Calculated results with some random noise added

| Formula | Symmetry | Case | Theory | Result |
|---|---|---|---|---|
| orthorhombic HfO2 | Pca21, orthorhombic | Al–Ti complex (AlHf–TiHf) | approximate HSE | binding energy for Al_{Hf}^-1 + Ti_{Hf}^-1 -> (Al_{Hf}-Ti_{Hf})^-2 (energy cost of separating the pair) -0.26 eV |
| GaN | - | Sc–N complex (Sc_{Ga}–N_{i}) | approximate HSE | binding energy for neutral pair from neutral constituents (energy cost of separating the pair) 1.27 eV |
| 4H-SiC | P63mc, hexagonal | N–O complex (NC–OC) | approximate HSE | binding energy for N_{C}^+1 + O_{C}^+2 -> (N_{C}-O_{C})^+3 (energy cost of separating the pair) -0.74 eV |